{"compound": "CuPtHf", "space_group": "P6/mmm, no. 191", "method": "ML-r2SCAN meta-GGA", "plasma frequency ωp [eV]": 5.09}
{"compound": "Zn₂PtMg₃", "space_group": "Pnma, no. 62", "method": "ML-r2SCAN meta-GGA", "plasma frequency ωp [eV]": 4.78}
{"compound": "Hf2Al4W15O21", "space_group": "P4/mmm", "method": "ML-r2SCAN meta-GGA", "plasma frequency ωp [eV]": 2.44}
{"compound": "Ni₈Sc₃Sb", "space_group": "R3m, no. 160", "method": "ML-r2SCAN meta-GGA", "plasma frequency ωp [eV]": 2.16}
{"compound": "Y3Pd2CuAl3", "space_group": "P-62m", "method": "ML-r2SCAN meta-GGA", "plasma frequency ωp [eV]": 3.98}
{"compound": "In₂Cu₁₅Ca₂", "space_group": "R3̄m, no. 166", "method": "ML-r2SCAN meta-GGA", "plasma frequency ωp [eV]": 4.94}
{"compound": "SnRuZnTi", "space_group": "F4̄3m, no. 216", "method": "ML-r2SCAN meta-GGA", "plasma frequency ωp [eV]": 1.28}
{"compound": "IrPtLa", "space_group": "Cmcm, no. 63", "method": "ML-r2SCAN meta-GGA", "plasma frequency ωp [eV]": 3.28}
{"compound": "Re₃Cr₃Be₁₂Sc₂Y", "space_group": "P3̄m1, no. 164", "method": "ML-r2SCAN meta-GGA", "plasma frequency ωp [eV]": 2.02}
{"compound": "VNi₂", "space_group": "C2/m, no. 12", "method": "ML-r2SCAN meta-GGA", "plasma frequency ωp [eV]": 3.45}
{"compound": "Ti2CoB2", "space_group": "Cmmm", "method": "ML-r2SCAN meta-GGA", "plasma frequency ωp [eV]": 3.93}
{"compound": "ZnNi₆Pr₁₂", "space_group": "Im3̄, no. 204", "method": "ML-r2SCAN meta-GGA", "plasma frequency ωp [eV]": 1.91}
{"compound": "Ba4O3W", "space_group": "Pm-3m", "method": "ML-r2SCAN meta-GGA", "plasma frequency ωp [eV]": 2.86}
{"compound": "Au₉Ag₂LaCa₂", "space_group": "F4̄3m, no. 216", "method": "ML-r2SCAN meta-GGA", "plasma frequency ωp [eV]": 3.89}
{"compound": "In₃Mn₄Y₂As", "space_group": "P4mm, no. 99", "method": "ML-r2SCAN meta-GGA", "plasma frequency ωp [eV]": 2.03}
{"compound": "TiC", "space_group": "P6̄m2, no. 187", "method": "ML-r2SCAN, from the Fermi surface", "mean plasma frequency [eV]": 3.36}
{"compound": "GaPt₄B", "space_group": "Pmn2₁, no. 31", "method": "ML-r2SCAN meta-GGA", "plasma frequency ωp [eV]": 3.89}
{"compound": "Gd2Co3Pd9Rh6Pb2", "space_group": "P-6", "method": "ML-r2SCAN meta-GGA", "plasma frequency ωp [eV]": 2.93}
{"compound": "PtPdSn₆Mg₄Sr₁₀", "space_group": "C2/m, no. 12", "method": "ML-r2SCAN meta-GGA", "plasma frequency ωp [eV]": 1.43}
{"compound": "InIrSr₂", "space_group": "Amm2, no. 38", "method": "ML-r2SCAN meta-GGA", "plasma frequency ωp [eV]": 3.15}
{"compound": "PtAg₄TiMg₃La₃", "space_group": "R3̄, no. 148", "method": "ML-r2SCAN meta-GGA", "plasma frequency ωp [eV]": 2.20}
{"compound": "MgAgTe₂", "space_group": "R32, no. 155", "method": "ML-r2SCAN+rVV10", "plasma frequency ωp [eV]": 2.99}
{"compound": "Ga₃AlMg₄La₂Si₂", "space_group": "Amm2, no. 38", "method": "ML-r2SCAN meta-GGA", "plasma frequency ωp [eV]": 3.08}
{"compound": "Co₅NbTa₂La₂B₁₀", "space_group": "P4̄m2, no. 115", "method": "ML-r2SCAN meta-GGA", "plasma frequency ωp [eV]": 1.97}